TaTi6Rh [P2/m] by ML-r²SCAN → reflectivity for light of wavelength 633 nm 58 %
BaS₆Sn₂Zn [No. 15] by ML-r2SCAN + SOC → r2SCAN E_g w/ SOC 1.7 eV